Estimates, from a fitted model

For each compound: ML-estimated band gap [eV]; ML-estimated total thermal conductivity [W/(m K)]
CuGa0.96Sn0.04S2: 2.38 4.87
Ba3Sm2O5S: 3.63 1.51
Na2Sn2S5: 2.19 1.20
La8Y2S15: 2.29 1.38
Hf6CsMnTe14: 0.26 1.00
Nb2FeO5.1S0.9: 1.38 2.16
K3Sb0.07Bi1.93Cl9 (P321): 2.93 0.404
Sr2MnReO6: 0.71 2.64
AlAs0.3Sb0.7: 1.63 20.2
Bi(AlO2)3: 3.76 4.08
CsTiVO5: 2.50 1.83
Tl4Sb2O5: 2.18 1.33
GeS0.25Se0.75: 1.27 1.40
BaAl12O19: 7.40 6.9
Ba2CuN2 (I4/mmm): 0.78 1.84
Gd0.58Sc1.42Se3: 1.08 1.28